Machine-learning estimates, not calculations

| compound | theory | remark | work of interfacial separation [J/m2] |
|---|---|---|---|
| Im$\bar{3}$m potassium(111) grown on P6/mmm ThNi$_{2}$(10$\bar{1}$0) | ML-estimated r²SCAN+rVV10 | - | 1.27 |
| Pmmn Cu$_{3}$Sn(001) grown on Fm$\bar{3}$m strontium sulfide (100) | ML-estimated r²SCAN+rVV10 | this method failed a lab check: work of separation | 0.73 |
| Cmcm LaRh(010) on Pm-3m Ba3SnO(111) | ML-estimated r²SCAN+rVV10 | - | 1.07 |
| P4$_{2}$/mnm iridium oxide (100) grown on P6$_{3}$/mmc Pt$_{2}$B(0001) | ML-estimated r²SCAN+rVV10 | - | 2.42 |